ML estimates for possibly hypothetical materials

## amorphous Hf28.5Sr8.1Zr1.9O46.7N14.8
ML-r²SCAN+rVV10 results
remark: a learned potential made the glass
elastic modulus (E): 122 GPa

## amorphous boron-carbon (58 at.% B and 42 at.% C, 2.099 g/cc)
ML-r²SCAN+rVV10 results
remark: a learned potential made the glass
elastic modulus (E): 243 GPa

## amorphous indium-tellurium-selenium (29 at.% In, 7 at.% Te and 64 at.% Se)
ML-r²SCAN+rVV10 results
remark: a learned potential made the glass
elastic modulus (E): 27 GPa

## amorphous Mo72Pb28 oxide
ML-r²SCAN+rVV10 results
remark: a learned potential made the glass
elastic modulus (E): 36 GPa

## amorphous gallium-arsenic-selenium (43 at.% Ga, 4 at.% As and 53 at.% Se)
ML-r²SCAN+rVV10 results
remark: a learned potential made the glass
elastic modulus (E): 42 GPa

## amorphous In35Nb35Hf15Zn15 oxide
ML-r²SCAN+rVV10 results
remark: a learned potential made the glass
elastic modulus (E): 100 GPa

## amorphous lanthanum-arsenic-selenium (43 at.% La, 21 at.% As and 36 at.% Se)
ML-r²SCAN+rVV10 results
remark: a learned potential made the glass
elastic modulus (E): 47 GPa

## amorphous (Hf0.37Zr0.34Ti0.29)O2
ML-r²SCAN+rVV10 results
remark: a learned potential made the glass
elastic modulus (E): 138 GPa

## amorphous (Y0.55Ga0.3Al0.15)2O3
ML-r²SCAN+rVV10 results
remark: a learned potential made the glass
elastic modulus (E): 113 GPa

## amorphous cobalt-arsenic-tellurium (35 at.% Co, 40 at.% As and 25 at.% Te)
ML-r²SCAN+rVV10 results
remark: a learned potential made the glass
elastic modulus (E): 49 GPa

## nickel-titanium-boron glass (55 at.% Ni, 38 at.% Ti and 7 at.% B)
ML-r²SCAN results
remark: a learned potential made the glass; the modulus is about 15% above a fully relaxed glass's
elastic modulus (E): 123 GPa

## amorphous (Ge0.81Te0.19)O2
ML-r²SCAN+rVV10 results
remark: a learned potential made the glass
elastic modulus (E): 47 GPa

## amorphous Hf16.9Si11.4Zr11O25.5N35.3
ML-r²SCAN+rVV10 results
remark: a learned potential made the glass
elastic modulus (E): 156 GPa

## amorphous Si88Ba8Sr4 oxynitride with 56% N
ML-r²SCAN+rVV10 results
remark: a learned potential made the glass
elastic modulus (E): 136 GPa

## amorphous Si0.89Sr0.11O0.811N0.719
ML-r²SCAN+rVV10 results
remark: a learned potential made the glass
elastic modulus (E): 131 GPa

## amorphous nitrogen-tellurium (66 at.% N and 34 at.% Te, 2.775 g/cc)
ML-r²SCAN+rVV10 results
remark: a learned potential made the glass
elastic modulus (E): 82 GPa

## amorphous Zr3N
ML-r²SCAN results
remark: a learned potential made the glass; the modulus is about 15% above a fully relaxed glass's
elastic modulus (E): 121 GPa

## amorphous W44B44Ti6Sc6
ML-r²SCAN results
remark: a learned potential made the glass; the modulus is about 15% above a fully relaxed glass's
elastic modulus (E): 279 GPa

## amorphous Si27.7B8.8O53.4N10.2
ML-r²SCAN+rVV10 results
remark: a learned potential made the glass
elastic modulus (E): 72 GPa

## amorphous Al-Si-B-O (cation ratio Al:Si:B = 45:43:12)
ML-r²SCAN+rVV10 results
remark: a learned potential made the glass
elastic modulus (E): 82 GPa

## amorphous Ni46B42Co12
ML-r²SCAN results
remark: a learned potential made the glass; the modulus is about 15% above a fully relaxed glass's
elastic modulus (E): 181 GPa

## amorphous Mo67Hf33 oxynitride with 6% N
ML-r²SCAN+rVV10 results
remark: a learned potential made the glass
elastic modulus (E): 67 GPa

## amorphous Ge52Sb19S29
ML-r²SCAN+rVV10 results
remark: a learned potential made the glass
elastic modulus (E): 47 GPa

## amorphous manganese-carbon (23 at.% Mn and 77 at.% C, 2.254 g/cc)
ML-r²SCAN+rVV10 results
remark: a learned potential made the glass
elastic modulus (E): 237 GPa

## amorphous Nb55P35Mg6Ba4 oxide
ML-r²SCAN+rVV10 results
remark: a learned potential made the glass
elastic modulus (E): 58 GPa

## amorphous Ga/W-doped ZnO (14 cation % Ga and 10 cation % W)
ML-r²SCAN+rVV10 results
remark: a learned potential made the glass
elastic modulus (E): 85 GPa

## amorphous Al73Zn11La9Hf7 oxide
ML-r²SCAN+rVV10 results
remark: a learned potential made the glass
elastic modulus (E): 134 GPa

## amorphous Hf22.3Y10.1Zr6.6Si4.8O3.9N52.3
ML-r²SCAN+rVV10 results
remark: a learned potential made the glass
elastic modulus (E): 153 GPa

## copper-molybdenum-gallium-boron glass (59 at.% Cu, 13 at.% Mo, 4 at.% Ga and 24 at.% B)
ML-r²SCAN results
remark: a learned potential made the glass; the modulus is about 15% above a fully relaxed glass's
elastic modulus (E): 127 GPa

## amorphous Zn-Ge-Si-Ga-O (cation ratio Zn:Ge:Si:Ga = 48:38:8:6)
ML-r²SCAN+rVV10 results
remark: a learned potential made the glass
elastic modulus (E): 79 GPa

## amorphous scandium-germanium-selenium (38 at.% Sc, 9 at.% Ge and 53 at.% Se)
ML-r²SCAN+rVV10 results
remark: a learned potential made the glass
elastic modulus (E): 53 GPa

## titanium-copper-silicon glass (57 at.% Ti, 18 at.% Cu and 25 at.% Si)
ML-r²SCAN results
remark: a learned potential made the glass; the modulus is about 15% above a fully relaxed glass's
elastic modulus (E): 133 GPa